A fitted model's guesses for possibly hypothetical materials:

## Bi2MgO6 (100)/AgYTe2 (100), lattice match 2
ML-r²SCAN+rVV10 with HSE06 band edges results
valence band lineup (film measured from the substrate): -1.99 eV

## GaP (100)/Si3Ge (112) [diamond structure (110)], lattice match 3
ML-r²SCAN+rVV10 with HSE06 band edges results
valence band lineup (film measured from the substrate): -0.61 eV